Estimates, from a fitted model

For each compound: ML-estimated formation enthalpy [eV/atom]; ML-estimated bulk modulus B [GPa]; ML-estimated Debye temperature [K]; ML-estimated atomic volume [Å³ per atom]
BeSb = -0.03 71 361 19.0
Pt₁₁La = -0.25 226 234 16.7
LaS₃ = -1.66 54 282 23
WSeBr₄ = -0.52 12.1 117 30
antimony monophosphide = -0.04 42.0 253 24
LuBr3 = -2.12 17.7 136 33
Sr3Ge5 = -0.56 48.9 266 26
ReLa₂RbO₇ = -2.81 78 306 15.6
ErO₃Zn = -2.84 161 409 12.4
CoRb₃Si₂O₇ = -2.47 56 334 16.5
In2As = -0.13 48.6 179 25
Mg₂Te₃S₈ = -0.50 25.9 220 24